WNi<sub>9</sub>Sn<sub>2</sub> [P4/mmm]
functional: ML-DFT (r2SCAN)
plasma frequency ω<sub>p</sub>: 2.49 eV

NiBi<sub>4</sub>Sb<sub>4</sub>Ir<sub>4</sub>Pd [P4/mmm]
functional: ML-DFT (r2SCAN)
plasma frequency ω<sub>p</sub>: 3.95 eV

Pt<sub>2</sub>AlCrO<sub>8</sub> [Immm]
functional: ML-DFT (r2SCAN)
plasma frequency ω<sub>p</sub>: 1.62 eV

Sr3Ti6Mn4Cu3Bi4 [P4/mmm]
functional: ML-DFT (r2SCAN)
plasma frequency ω<sub>p</sub>: 2.18 eV

Lu6Ge3TeS2 [C2/m]
functional: ML-r²SCAN+rVV10
plasma frequency ω<sub>p</sub>: 2.43 eV

Ni4Ge3Si [Pm]
functional: ML-DFT (r2SCAN)
plasma frequency ω<sub>p</sub>: 5.22 eV

NiPt3B2 [Pm]
functional: ML-DFT (r2SCAN)
plasma frequency ω<sub>p</sub>: 5.35 eV

La<sub>3</sub>Nb<sub>3</sub>Ni<sub>6</sub>B<sub>14</sub> [P-4m2]
functional: ML-DFT (r2SCAN)
intraband plasma energy at the r2SCAN level: 2.28 eV

Y<sub>2</sub>RhZnGa<sub>4</sub> [Amm2]
functional: ML-DFT (r2SCAN)
plasma frequency ω<sub>p</sub>: 3.55 eV

Nd<sub>2</sub>Fe<sub>17</sub>C<sub>3</sub> [R-3m]
functional: ML-DFT (r2SCAN)
plasma frequency ω<sub>p</sub>: 2.05 eV

CSb3 [P-3m1]
functional: ML-DFT (r2SCAN)
plasma frequency ω<sub>p</sub>: 4.45 eV

TlAg<sub>5</sub>Mg<sub>7</sub> [Pbcn]
functional: ML-DFT (r2SCAN)
plasma frequency ω<sub>p</sub>: 5.30 eV

Ba<sub>2</sub>InSiBiSb [P2<sub>1</sub>/m]
functional: ML-r²SCAN+rVV10
plasma frequency ω<sub>p</sub>: 2.77 eV

Nb<sub>2</sub>IrPd<sub>2</sub> [Immm]
functional: ML-DFT (r2SCAN)
plasma frequency ω<sub>p</sub>: 5.34 eV

Y<sub>6</sub>Si<sub>2</sub>BiSe<sub>3</sub> [C2/m]
functional: ML-DFT (r2SCAN)
plasma frequency ω<sub>p</sub>: 3.04 eV

SmRu<sub>3</sub>B<sub>2</sub> [P6/mmm]
functional: ML-DFT (r2SCAN)
plasma frequency ω<sub>p</sub>: 4.49 eV

Nb<sub>2</sub>Ni<sub>12</sub>Sb<sub>7</sub> [P-6]
functional: ML-DFT (r2SCAN)
plasma frequency ω<sub>p</sub>: 1.96 eV

TiCu<sub>6</sub>Zn<sub>6</sub> [P1]
functional: ML-DFT (r2SCAN)
plasma frequency ω<sub>p</sub>: 3.48 eV

CaMgIn<sub>4</sub>PdRh [P312]
functional: ML-DFT (r2SCAN)
plasma frequency ω<sub>p</sub>: 4.62 eV

Y<sub>2</sub>Rh [Pnma]
functional: ML-DFT (r2SCAN)
intraband plasma energy at the r2SCAN level: 2.63 eV

Ti<sub>4</sub>Pt<sub>3</sub>Be<sub>5</sub> [Amm2]
functional: ML-DFT (r2SCAN)
plasma frequency ω<sub>p</sub>: 3.06 eV

Y<sub>3</sub>ScGa<sub>4</sub>Pd<sub>4</sub>Pt<sub>2</sub> [C2]
functional: ML-DFT (r2SCAN)
plasma frequency ω<sub>p</sub>: 3.44 eV

Mg<sub>2</sub>Al<sub>3</sub>Pd<sub>3</sub>Rh<sub>2</sub> [P-1]
functional: ML-DFT (r2SCAN)
plasma frequency ω<sub>p</sub>: 4.92 eV

Cu<sub>2</sub>AuSi<sub>3</sub> [P4/mmm]
functional: ML-DFT (r2SCAN)
plasma frequency ω<sub>p</sub>: 6.80 eV

Ba6Ca3Zr8Ni2AgAu4 [C2]
functional: ML-DFT (r2SCAN)
plasma frequency ω<sub>p</sub>: 1.68 eV

Nd<sub>2</sub>Ti<sub>3</sub>Si<sub>5</sub> [Ibam]
functional: ML-DFT (r2SCAN)
plasma frequency ω<sub>p</sub>: 2.12 eV

MgIr<sub>2</sub>Sn [Fm-3m]
functional: ML-DFT (r2SCAN)
plasma frequency ω<sub>p</sub>: 4.40 eV

Nb<sub>12</sub>Ge<sub>3</sub>N [P4/mmm]
functional: ML-DFT (r2SCAN)
plasma frequency ω<sub>p</sub>: 3.52 eV

WGe5Al4 [P4/mmm]
functional: ML-DFT (r2SCAN)
plasma frequency ω<sub>p</sub>: 5.91 eV

Sc<sub>3</sub>Ag<sub>4</sub>Si<sub>4</sub> [Immm]
functional: ML-DFT (r2SCAN)
plasma frequency ω<sub>p</sub>: 2.94 eV

MoFeCo6 [P4/mmm]
functional: ML-DFT (r2SCAN)
plasma frequency ω<sub>p</sub>: 3.85 eV

Y<sub>21</sub>NpP<sub>14</sub>Se<sub>10</sub> [Fm-3m]
functional: ML-DFT (r2SCAN)
plasma frequency ω<sub>p</sub>: 2.38 eV